All values below are estimates from a machine-learned model of what the named method would give, not calculations or measurements. Some random noise has been added.

In the case of the B-on-Ge substitution at the Ge(001) face beneath a layer of PdGe (MnP type) (remark: an idealized interface), the best-site segregation energy (interface minus semiconductor interior) from estimated r2SCAN is -0.51 eV.
Applied to Ga substituting for Si at the buried interface of Ca5Ge3-covered Si(001) (remark: an idealized interface), estimated r2SCAN gives the segregation energy (final minus initial energy as the dopant leaves the semiconductor interior for the best interface site) as about -0.73 eV.
In estimated HSE06, the binding energy (cost of moving the two defects far apart, all species neutral) associated with a complex of Mg substituting for Ge and the Sc interstitial at nearest-neighbour separation in SiGe is 2.52 eV.
Checked the estimated HSE06 binding energy (separated minus paired, all defects neutral) for the V_C defect with substitutional Co on the Si site as its nearest neighbour in 4H-SiC and got 3.20 eV.
In estimated HSE06, the binding energy (drop in energy from two distant neutral defects to one neutral pair) associated with rutile TiO2 containing a single La atom replacing Ti and a single La atom replacing Ti as nearest neighbours is -0.4 eV.
Entry for a pair of adjacent defects in hexagonal La2O3 comprising W on the La sublattice and interstitial S: estimated HSE06 binding energy (cost of moving the two defects far apart, all species neutral) = about 2.3 eV.
Our estimated HSE06 estimate of the defect-defect binding energy for the first-neighbour pair formed by F occupying one O site and Sr on the Zn sublattice in wurtzite ZnO (remark: all defects neutral) is 0.9 eV.
Checked the estimated r2SCAN+rVV10 relaxed work of separation for Co(0001) in contact with rock salt-type TaN(110) across an interface containing a sheet density of 5.5e14 Zr atoms per cm² (remark: this method has passed no lab check, and failed one on pairs that react) and got 3.7 J/m².
Estimated r2SCAN | Mo(110) on TaN-ended ε-Fe2N-type Ta2N(10-11) with Cl at a dose of 3.5e14 cm^-2 trapped beneath the film (remark: not checked against measurements) | work of adhesion (energy per area to part the interface into relaxed surfaces, leaving the impurity where the energy is lower) | 1.07 J/m2
Going by estimated r2SCAN, the interface segregation energy (referenced to the dopant inside the semiconductor, negative if the best interface site attracts it) for interstitial Zn at the interface of Zr2Si on Ge(111) (remark: an idealized interface) should be about -3.39 eV.
Applied to one Re atom in place of a host Si atom and a single Zr interstitial side by side in SiGe, ordered as zinc blende (the real alloy is random), estimated HSE06 gives the pair binding strength (energy by which the neutral pair lies below its separate neutral constituents) as about 2.07 eV.
Result for Nb at a site normally held by Ge next to C on the Ge sublattice in germanium, estimated HSE06 level, neutral binding energy (referenced to the two isolated neutral defects, positive if pairing is favoured): about 1.2 eV.
Using estimated HSE06, we find that the neutral-pair binding energy (positive when the pair is more stable than its separate neutral parts) for the nearest-neighbour pair of Na at an interstitial site and a single Ni interstitial in Si is about 1.2 eV.
The estimated r2SCAN prediction for the best-site segregation energy of the Zn_i defect at the junction of Nb (bcc) and SiGe(110) (remark: an idealized interface) is about -2.86 eV.
Here the complex binding energy (sum of the two neutral formation energies minus that of the neutral pair) for the first-neighbour pair formed by the F-on-Ge substitution and a single Mn interstitial in SiGe, ordered as zinc blende (the real alloy is random) is given by estimated HSE06 as 2.2 eV.
As for Sb(0001) on LaPO4(010) (monazite structure) with 7.0e14 atoms/cm² of C trapped beneath the film (remark: this method failed a lab check: a work of adhesion's change between two substrates), the relaxed work of separation with estimated r2SCAN+rVV10 comes out at 0.4 J/m2.
Using estimated HSE06, we find that the pair stabilization energy (energy saved by combining two neutral defects into a neutral complex) for interstitial S in the first coordination shell of a single Co interstitial in Ge (Fd-3m) is 1.13 eV.
